These calculated values have been blurred a little, so none is exact.

Going by approximate HSE06, the E_mig along [0 0 1] for diffusion of the Zr_Ti-V_Ti complex in TiO2 (P4_2/mnm, rutile, q=-4) should be about 2.5 eV.
Note that the approximate HSE06 2D migration barrier in the (0 0 1) plane for diffusion of interstitial copper in BeO (P6_3mc, wurtzite, q=0, unpaired electrons: 1) is 0.94 eV.
At the approximate HSE06 level, the E_mig along [0 0 1] for diffusion of interstitial zinc in HfSiO4 (I4_1/amd, zircon-type, q=0) is 0.27 eV.
For reference, the approximate r²SCAN 2D migration barrier in the (0 0 1) plane for diffusion of interstitial gallium in WS2 (P6_3/mmc, bulk 2H, q=+1) (remark: r2SCAN's barrier changed by -0.15 eV from the smaller supercell to the larger, so it may not be converged in the cell's size) is about 1.54 eV.
The E_mig along [0 0 1] obtained with approximate r²SCAN for diffusion of interstitial argon in Si3N4 (P6_3/m, β-phase, q=0) is 0.3 eV.
We consider diffusion of the C_O-V_O complex in TiO2 (I4_1/amd, anatase, q=0), for which the approximate r²SCAN E_mig along [0 1 0] is 1.84 eV.
Evaluating the 3D migration barrier for H migration by the interstitial mechanism in ZnO (P63mc, wurtzite, charge +1) with approximate HSE06 gives 0.61 eV.
Here the E_mig along [0 0 1] for Cl migration by the interstitial mechanism in Si2N2O (Cmc21, orthorhombic, charge +1) is given by approximate HSE06 as 0.7 eV.
